At room temperature, (SiH₄)₂PdF₄ (P4/mmm, #123) has an ML-estimated refractive index of 1.61.
Properties of Ca1.9Na0.1Mg0.01Al0.01SiO4 (Pnma)
ML-estimated optical refractive index: 1.7